Machine-learning estimates for possibly hypothetical materials (not calculations)

Calculations on a Si0.5Ge0.5/Si0.25Ge0.71875Sn0.03125 heterostructure, coherently strained to (110)-oriented Ge with ML-HSE06 with spin–orbit coupling (remark: this method failed a lab check) yield an electron barrier from the first layer into the second of 0.13 eV.

Calculations on an In0.8125Al0.1875As0.5P0.5/Al0.8125Ga0.1875Sb heterostructure, coherently strained to (001)-oriented InP with ML-HSE06 with spin–orbit coupling (remark: this method failed a lab check) yield an electron barrier from the first layer into the second of 0.56 eV.

With ML-HSE06 with spin–orbit coupling, we obtain for In0.3125Ga0.6875Sb/AlSb on InAs(110) (remark: this method failed a lab check) an electron barrier from the first layer into the second of 0.40 eV.

Calculations on an In0.6875Al0.3125P/In0.375Ga0.625As0.25P0.75 heterostructure, coherently strained to (001)-oriented In0.25Ga0.75As with ML-HSE06 with spin–orbit coupling (remark: this method failed a lab check) yield an electron barrier from the first layer into the second of -0.28 eV.

With ML-HSE06 with spin–orbit coupling, we obtain for an AlAs0.1875P0.8125/InP heterostructure, coherently strained to (110)-oriented AlAs0.5P0.5 (remark: this method failed a lab check) an electron barrier from the first layer into the second of -0.10 eV.

Calculations on an In0.5Ga0.5P/Al0.75Ga0.25As heterostructure, coherently strained to (001)-oriented AlAs with ML-HSE06 with spin–orbit coupling (remark: this method failed a lab check) yield an electron barrier from the first layer into the second of 0.10 eV.

With ML-HSE06 with spin–orbit coupling, we obtain for an In0.1875Ga0.8125As/GaAs0.4375Sb0.5625 heterostructure, coherently strained to (001)-oriented GaAs0.875P0.125 (remark: this method failed a lab check) an electron barrier from the first layer into the second of 0.35 eV.

With ML-HSE06 with spin–orbit coupling, we obtain for an Al0.9375Ga0.0625As0.3125P0.6875/GaAs0.4375P0.5625 heterostructure, coherently strained to (001)-oriented GaAs (remark: this method failed a lab check) an electron barrier from the first layer into the second of 0.43 eV.